Estimates, from a fitted model

For each compound: ML-estimated thermal conductivity λ [W/(m K)]; ML-estimated formation enthalpy [eV/at.]; ML-estimated melting point [K]
Ag<sub>2</sub>Mo<sub>6</sub>Se<sub>6</sub> (P6<sub>3</sub>/m) 1.19 -0.42 1200
RbDy4NbO9 1.19 -3.49 2200
Ag<sub>3</sub>TaNi<sub>3.4</sub>Se<sub>0.6</sub> (P-43m) 13.0 -0.09 1300
NdPtTe<sub>3</sub> 4.40 -0.97 1500
SiErSeCl<sub>2</sub> 1.83 -1.72 1000
V<sub>0.9</sub>Ta<sub>0.1</sub>Se<sub>2</sub> 2.43 -0.78 1300
Cu<sub>0.03</sub>As<sub>1.94</sub>Te<sub>1.764</sub>Se<sub>1.176</sub> 0.91 -0.09 660
Ag<sub>2</sub>SiSe<sub>3</sub> 0.216 -0.34 930
Mg<sub>2</sub>Si<sub>0.46</sub>Ge<sub>0.54</sub> 4.04 -0.31 1300
Ba<sub>2</sub>Sr<sub>3</sub>Al<sub>3</sub>Co<sub>4</sub>As<sub>9</sub> 2.86 -0.83 1500
LaSbTe<sub>2</sub>S 0.80 -1.09 1200
CaNb<sub>3</sub>Te<sub>10</sub> 2.19 -0.59 1400
Ca<sub>0.4</sub>Sr<sub>0.6</sub>F<sub>2</sub> 3.95 -4.23 1600
CoGe<sub>3</sub> 15.9 -0.11 980
Hf<sub>2</sub>RbS<sub>6</sub> 1.67 -1.51 1400
Ca<sub>1.004</sub>Mg<sub>0.982</sub>Mn<sub>0.0024</sub>Fe<sub>0.011</sub>Ni<sub>0.0006</sub>C<sub>2</sub>O<sub>6</sub> 5.7 -2.38 1300
AgY(WS<sub>4</sub>)<sub>2</sub> 2.00 -0.85 1200
Rb<sub>2</sub>CoS<sub>2</sub> 1.44 -1.07 1100
AgBiBr<sub>4</sub>O<sub>12</sub> 0.94 -0.16 590
K<sub>3</sub>SiS<sub>4</sub> 1.16 -1.34 1100
BaAgI<sub>3</sub> 0.305 -1.40 810
Sr<sub>3</sub>Y<sub>2</sub>H<sub>2</sub>O<sub>5</sub> 2.44 -2.82 1800
RbCaI3 0.64 -1.82 850
CsAg<sub>2</sub>SnBr<sub>5</sub> 0.243 -0.95 680
KYW<sub>2</sub>O<sub>7.85</sub>S<sub>0.15</sub> (C2/c) 2.92 -2.68 1500
Sr<sub>0.8</sub>Ca<sub>0.2</sub>Ag<sub>2</sub>Te<sub>2</sub> 0.423 -0.82 1300
Cs<sub>7</sub>Mn<sub>12</sub>S<sub>12</sub> 1.67 -1.14 1500
TaAg7Se6 0.288 -0.32 1100
KInP (Pnma) 2.60 -0.49 1000
Cd<sub>3</sub>GeSe<sub>5</sub> 1.32 -0.57 1200
NaAg<sub>3</sub>Te<sub>2</sub> 0.297 -0.36 1000
Ti<sub>0.99</sub>Bi<sub>0.01</sub>O<sub>2</sub> 6.8 -3.25 2100